Estimated by a model fitted to DFT

[ML-estimated r2SCAN+rVV10] tetragonal AlInAs2 (001) [zincblende (100)] covered by cubic BaSnO3 (100): work of separation = 1.36 J m⁻²